Mg3ZnSe4 (P-43m), Se on Zn's site by ML-hybrid DFT (HSE06) (remark: further charges may be stable) → charge-state transition level (0/+) referenced to the VBM 0.8 eV
ZnCdSe (Zn fraction 0.6875)/ZnCdS (Zn fraction 0.375) heterostructure, (001) orientation, at the in-plane lattice constant of In0.125Ga0.875As by ML-HSE06 with spin–orbit coupling (remark: this method failed a lab check) → CBO (Zn0.375Cd0.625S relative to Zn0.6875Cd0.3125Se) -0.1 eV
tetragonal O6 Sb1 Sc1 Si1 (No. 102) by ML-r2SCAN, without spin-orbit coupling, over all directions → conduction-band effective mass 0.6 m0
LaMgFeNi10O18 (Pc) by ML-r2SCAN+U → formation energy -1.5 eV atom⁻¹
FeCrO3 (R-3), (2-1-13) surface, from the bulk band edges by ML-r2SCAN+U → valence band maximum below the vacuum level 6.2 eV
monoclinic Cu9 Mg12 Rh13 Sb4 Y4 (No. 12) by ML-DFT (r2SCAN) → estimated E_gap 0.0 eV
a-Ge33Sb30Te29Se8 by ML-r2SCAN+rVV10 (remark: a learned potential made the glass) → Young's modulus 31 GPa
cubic Cu1 Pd2 Sn1 (No. 225) by ML-DFT (r2SCAN) → modulus of elasticity in shear 27 GPa
Ag2MgGeSe4 (P63mc), neutral Se vacancy, Se-rich by ML-DFT (r2SCAN) → formation energy E_f 1.6 eV
Cs2AlTe2Br (I-4m2), (116) surface by ML-DFT (r2SCAN) → surface energy γ 0.2 J m-2
hexagonal Ni1 Pt1 Zn1 (20-21) (No. 189) by ML-r2SCAN+rVV10 → surface energy γ 2.0 J m-2
monoclinic Mg2 Rb3 Se6 U1 (No. 9) by ML-r2SCAN+rVV10 → estimated E_gap 1.3 eV
tetragonal Bi2MgO6 (110)/cubic Si (110) by ML-r2SCAN+rVV10 (remark: this method failed a lab check) → interfacial work of separation 4.8 J m-2
Mg dissolved in Ni at 700 K by ML-DFT (r2SCAN) → GB segregation free energy -0.6 eV
a-HfO2-Al2O3-La2O3-Bi2O3 (molar ratio 63.9:16.3:12.9:6.8) by ML-r2SCAN with HSE06's shift (remark: a learned potential made the glass; this method failed a lab check) → estimated Tauc gap 4.5 eV
Mg2Cr3N5 (R-3m), (0001) surface by ML-DFT (PBEsol) → surface energy γ 2.7 J m-2
tetragonal F1 N3 Pa2 (No. 132) by ML-hybrid DFT (HSE06) → estimated E_gap 2.5 eV
trigonal Li1 Mo3 O8 Y1 (No. 156) by ML-r2SCAN+U → mh* 6 m0
amorphous PbO-doped TiO2 (16 mol% PbO) by ML-r2SCAN+rVV10 (remark: a learned potential made the glass) → ΔE_form -3.1 eV atom⁻¹
monoclinic In2 Ni1 (10-2) (No. 14) by ML-r2SCAN+rVV10 → E_vac − EF 4.2 eV
monoclinic Mg3 Ru2 Sn2 (No. 12) by ML-DFT (r2SCAN) → plasma energy ħω_p 3.5 eV
orthorhombic perovskite-type NaTaO3 (120)/Sb (0001) interface by ML-r2SCAN+rVV10 with HSE06 band edges → Ec − EF at the interface 0.4 eV
a-N49Si51 (ρ = 2.935 g/cm³) by ML-r2SCAN+rVV10 (remark: a learned potential made the glass) → Young's modulus 237 GPa
tetragonal Fe2 Mg1 O6 Pd1 (No. 115) by ML-PBEsol+U → high-frequency relative permittivity 9
trigonal Hf2 N3 Tl1 (No. 164) by ML-r2SCANh (remark: without LO-TO splitting) → highest-frequency Γ mode without LO–TO splitting 686 cm^-1
Pt2Ga3 on AlGaN2(000-1) by ML-r2SCAN with HSE06 band edges (remark: this method failed a lab check) → Ec − EF at the interface 2.2 eV
Ta5B6 on GaN(0001) by ML-r2SCAN with HSE06 band edges (remark: this method failed a lab check) → Ec − EF at the interface 1.2 eV
orthorhombic Np1 O3 Sr1 (No. 74) by ML-DFT (r2SCAN) → static εr 21
W (111)/1L-ZrNCl by ML-r2SCAN+rVV10 → unrelaxed work of separation W_sep 0.8 J m-2
C40-type TaSi2 (10−11)/Cr (110) interface by ML-r2SCAN+rVV10 (remark: this method failed a lab check) → interfacial work of separation 3.9 J m-2
hexagonal Na2 S1 Sn3 (No. 194) by ML-DFT (r2SCAN) → plasma energy ħω_p 1.6 eV
NbRh3 on Ge(111) by ML-r2SCAN with HSE06 band edges (remark: this method failed a lab check) → Ec − EF at the interface 0.6 eV